- SrCa8Al5Ag3 in No. 2: ML-r²SCAN plasma frequency 2.21 eV
- BaBi2 in No. 139: ML-r²SCAN predicted band gap 0.00 eV
- Ni host with Se solute at T = 650 K: ML-r²SCAN free energy of segregation to grain boundaries -0.90 eV
- MnNbFe3O6F4 in R3: ML-r2SCAN+U+rVV10 shear modulus 54 GPa
- amorphous W71Ta29: ML-r²SCAN (remark: a learned potential made the glass) density 16.59 g/cm³
- Sr2Sc2O5 in No. 12, substitutional vanadium on the scandium site: an ML model of the study of a defect (r2SCAN, against HSE06's band edges) (remark: further charges may be stable) defect's formation energy in mid-gap, under the growth that favours it 0.00 eV
- BeAl2S4 in No. 227, substitutional magnesium on the aluminum site: ML-HSE (remark: further charges may be stable) transition level above valence band (0/-1) 0.26 eV
- amorphous ZrO2-TeO2-TiO2 (molar ratio 73:15:12): ML-r2SCAN+rVV10 (remark: a learned potential made the glass) density 5.31 g/cm³
- SrZrO3/K0.5Ag0.5SbO3, (001) orientation, at the in-plane lattice constant of SrTiO3: an ML model of a dielectric-dependent hybrid with spin–orbit coupling (remark: this method failed a lab check) hole barrier from the first layer into the second -0.80 eV
- V3Ni in Pm-3m: ML-r²SCAN shear modulus 87 GPa
- amorphous Si69Mg26Co5 oxide: ML-r2SCAN+rVV10 (remark: a learned potential made the glass) formation energy -2.93 eV/atom
- monolayer PdS2 on Ca2N: ML-r2SCAN+rVV10 unrelaxed work of separation 2.25 J/m²
- amorphous Se58Ge30Ga12: ML-r2SCAN+D3 (remark: a learned potential made the glass) formation energy -0.29 eV/atom
- KCOF3 in No. 14: ML-HSE06, on the structure from r2SCAN electronic permittivity in HSE06 1.89
- Cr2NiPd6 in Fmmm: ML-r²SCAN plasma energy in r2SCAN 3.52 eV
- amorphous Y0.6Hf0.4O1.24N0.31/Si: ML-r2SCAN with hybrid band edges (remark: a learned potential made the glass; this method failed a lab check) electron barrier 1.38 eV
- GeInS2 in No. 115: ML-r²SCAN mean linear thermal expansion at 300 K 16.4 ppm/K
- Zr11H8IrN3O in P-1: ML-r2SCAN+rVV10 predicted band gap 0.00 eV
- Ca4ZnPPt12 in No. 2: ML-r²SCAN plasma frequency 2.96 eV
- YAsO4 in No. 180: ML-r2SCAN0 electronic permittivity 2.80
- Mg4Te3O in No. 148: ML-r2SCAN+rVV10 (remark: without LO-TO splitting) highest zone-center phonon 503 cm-1
- RhGeS in No. 4: ML-r2SCAN+rVV10 electron effective mass 1.41 m_e
- amorphous ZrO2-SiO2 (molar ratio 63:37): ML-r²SCAN (remark: a learned potential made the glass) static dielectric constant 14.0
- amorphous Al2O3-SiO2 (molar ratio 90.5:9.5): ML-r2SCAN+rVV10 (remark: a learned potential made the glass) density 3.14 g/cm³
- ZrSi on amorphous HfSiO4: ML-r²SCAN (remark: a learned potential made the glass) unrelaxed work of separation 1.57 J/m²
- ScPt/CdS (000-1) contact: ML-r2SCAN with HSE06 band edges (remark: this method failed a lab check) electron barrier 0.24 eV
- C6H9ClN2 in Pbam: ML-HSE predicted band gap 4.61 eV
- NaPb2LaSe4 in No. 2, selenium monovacancy: ML-HSE (remark: further charges may be stable) transition level above valence band (0/-1) 1.77 eV
- Rb2PoI6 in No. 215: ML-HSE predicted band gap 2.19 eV
- amorphous La53Si47 oxide: ML-r²SCAN (remark: a learned potential made the glass) static dielectric constant 14.8
- Al0.25Ga0.75As0.375P0.625/In0.875Ga0.125As0.125P0.875 on Ge(110): ML-HSE06 with spin–orbit coupling (remark: this method failed a lab check) hole barrier from the first layer into the second -0.16 eV
- AgZn2GaSe4 in No. 6: ML-r²SCAN shear modulus 20.3 GPa